a-P0.96Ta0.04O0.3N1.466
functional: ML-DFT (r2SCAN)
remark: a learned potential made the glass
static relative permittivity: 8.3

a-(TiO2)0.624(GeO2)0.301(Ta2O5)0.075
functional: ML-DFT (r2SCAN)
remark: a learned potential made the glass
static relative permittivity: 17.8

a-Si0.58Al0.42O0.567N0.816
functional: ML-DFT (r2SCAN)
remark: a learned potential made the glass
static relative permittivity: 8.4

a-(GeO2)0.83(B2O3)0.129(Ga2O3)0.041
functional: ML-DFT (r2SCAN)
remark: a learned potential made the glass
static relative permittivity: 5.46

amorphous Ta45Mo35Y20 oxide
functional: ML-DFT (r2SCAN)
remark: a learned potential made the glass
static relative permittivity: 15.9

a-Ga66As24Te10
functional: ML-DFT (r2SCAN)
remark: a learned potential made the glass
static relative permittivity: 20.3

a-(GeO2)0.93(Ga2O3)0.07
functional: ML-DFT (r2SCAN)
remark: a learned potential made the glass
static relative permittivity: 6.15

a-As33Sb20Te30S17
functional: ML-DFT (r2SCAN)
remark: a learned potential made the glass
static relative permittivity: 26.5